# Output of a DFT surrogate for known or invented materials

BiCsF₄ [No. 11], (101̄) face
functional: ML-r2SCAN+rVV10
surface energy: 0.29 J/m²